# Neural-network predictions for real and hypothetical materials

| crystal | space group | case | functional | remark | formation energy at the VBM for charge state +2 [eV] |
|---|---|---|---|---|---|
| Ga10Si3S9 | I-42d | native S interstitial (S_i), in the growth that favours it most | ML-r2SCAN with HSE06 band edges | further charges may be stable | 1.4 |
| K2TeO3 | P-3 | N at the O position (NO), in the growth that favours it most | ML-r2SCAN with HSE06 band edges | further charges may be stable | 1.4 |
| Ga3O3(PO4) | R3m | Al on Ga's site, in the growth that favours it most | ML-r2SCAN with HSE06 band edges | further charges may be stable | -0.7 |
| NaCaSiO4H | P21 | N at the O position (NO), in the growth that favours it most | ML-r2SCAN with HSE06 band edges | further charges may be stable | 1.1 |
| BaF2 | Fm-3m | Fe at the Ba position (FeBa), in the growth that favours it most | ML-r2SCAN with HSE06 band edges | further charges may be stable | -4.1 |
| W2HfS8 | C2/c | native S interstitial (S_i), in the growth that favours it most | ML-r2SCAN with HSE06 band edges | further charges may be stable | 0.2 |
| BeSnSbP | P21212 | Sn vacancy, in the growth that favours it most | ML-r2SCAN+rVV10 with HSE06 band edges | further charges may be stable | 2.3 |
| BaCaSi | Pnma | interstitial Si, in the growth that favours it most | ML-r2SCAN with HSE06 band edges | further charges may be stable | 1.0 |